# Output of a DFT surrogate (not simulated directly)

crystal  symmetry  method  remark  result
rhombohedral C11H11ClO3  R-3  ML-DFT (r2SCAN)  without LO-TO splitting  highest optical phonon frequency at Γ 3195 cm-1
Hf5Si3(0001)/Cu2HgSiS4(010)  -  ML-r2SCAN+rVV10 with HSE06 band edges  this method failed a lab check  n-type barrier height 0.75 eV
non-crystalline silicon magnesium strontium oxynitride (Si0.62Mg0.21Sr0.17O0.896N0.483)  -  ML-hybrid DFT (HSE06)  a learned potential made the glass  estimated band gap including tail states 4.25 eV
rhombohedral HN2Nb  R-3m  ML-SCAN  -  ΔEf -0.67 eV atom⁻¹